Predictions of a model fitted to DFT for possibly hypothetical materials (not calculations).

amorphous Lu0.7Zr0.3O1.65 on GaN was studied in ML-r2SCAN with hybrid band edges (remark: a learned potential made the glass; this method failed a lab check), where its conduction band discontinuity (insulator minus the semiconductor) equals 1.52 eV.
amorphous Ga2Zr2O7 on GaAs was studied in ML-r2SCAN with hybrid band edges, after melting in r2SCAN (remark: this method failed a lab check), where its conduction band discontinuity (insulator minus the semiconductor) equals 1.24 eV.
Within ML-r2SCAN with hybrid band edges, the interface between a-Y0.6Ge0.4O1.24N0.31 and monolayer MoS2 (remark: a learned potential made the glass; this method failed a lab check) is found to have a conduction band discontinuity (insulator minus the semiconductor) of 2.37 eV.
Within ML-r2SCAN with hybrid band edges, amorphous Sm0.5P0.5O1.45N0.36 on InP (remark: a learned potential made the glass; this method failed a lab check; 4f levels left out) is found to have a conduction band discontinuity (insulator minus the semiconductor) of 3.49 eV.
Within ML-r2SCAN with hybrid band edges, the interface between a-Ba0.7Ge0.3O1.3 and monolayer MoSe2 (remark: a learned potential made the glass; this method failed a lab check) is found to have a conduction band discontinuity (insulator minus the semiconductor) of 2.83 eV.
the interface between a-TaO1.52N0.65 and SiGe3 was studied in ML-r2SCAN with hybrid band edges (remark: a learned potential made the glass; this method failed a lab check), where its conduction band discontinuity (insulator minus the semiconductor) equals 0.76 eV.
the interface between a-Ti0.7Si0.3O2 and Si was studied in ML-r2SCAN with hybrid band edges (remark: a learned potential made the glass; this method failed a lab check), where its conduction band discontinuity (insulator minus the semiconductor) equals 0.53 eV.
amorphous Zr0.7Ti0.3O2 on InAlAs2 was studied in ML-r2SCAN with hybrid band edges (remark: a learned potential made the glass; this method failed a lab check), where its conduction band discontinuity (insulator minus the semiconductor) equals 0.91 eV.